KNa3B4O8 (R-3) was studied in ML-r²SCAN, where its vib. free energy (100 K) equals 96.9 meV per atom.
HfZrGa6 (R3m) was studied in ML-r²SCAN, where its vib. free energy (100 K) equals 22.2 meV per atom.
Within ML-r²SCAN, ditantalum boride (Pbcn) is found to have a vib. free energy (100 K) of 49.2 meV per atom.
Within ML-r²SCAN, Ba3SrTa2O9 (P21212) is found to have a vib. free energy (100 K) of 49.4 meV per atom.
RbAsOI4 (Amm2) was studied in ML-r²SCAN, where its vib. free energy (100 K) equals 12.0 meV per atom.
Ti3Co5Bi (I-43m) was studied in ML-r²SCAN, where its vib. free energy (100 K) equals 31.5 meV per atom.
dititanium nitride (P-3m1) was studied in ML-r²SCAN, where its vib. free energy (100 K) equals 64.5 meV per atom.
Within ML-r²SCAN, Zr2Se (Pnma) is found to have a vib. free energy (100 K) of 27.1 meV per atom.
Within ML-r²SCAN, Nd2BeO4 (P21/c) is found to have a vib. free energy (100 K) of 67.1 meV per atom.
Within ML-r²SCAN, TlZnAu3(CN)6 (P312) is found to have a vib. free energy (100 K) of 82.9 meV per atom.
Within ML-r²SCAN+U, RaSr2Fe2O6 (Pc) is found to have a vib. free energy (100 K) of 48.3 meV per atom.
SmCuIn2 (Cmcm) was studied in ML-r²SCAN, where its vib. free energy (100 K) equals 12.9 meV per atom.
Within ML-r²SCAN, Cs3B6H12O4Br (P63mc) is found to have a vib. free energy (100 K) of 168.9 meV per atom.
Within ML-r²SCAN+rVV10, K2O (Fm-3m) is found to have a vib. free energy (100 K) of 27.0 meV per atom.
Within ML-r²SCAN, Sr5Ta4O15 (P-3m1) is found to have a vib. free energy (100 K) of 57.1 meV per atom.
MgGaBS4 (P-4) was studied in ML-r²SCAN, where its vib. free energy (100 K) equals 54.1 meV per atom.